Values estimated by a neural network for materials that may not exist.

When amorphous Ta₂O₅-Al₂O₃-SiO₂ (molar ratio 33.9:27.4:38.7) is calculated with ML-r2SCAN meta-GGA (remark: a learned potential made the glass), the estimated electronic band gap taking tail states into account is 3.75 eV.
We ran ML-r2SCAN meta-GGA on CaRhZnSi [C2/m] and found that its plasma frequency ωp is 4.32 eV.
When Y₂HfN₃ [Immm] is calculated with ML-r2SCAN meta-GGA, the incompressibility is 206 GPa.
We ran ML-r2SCAN meta-GGA on ZrOs₂ [R3̄m] and found that its incompressibility is 273 GPa.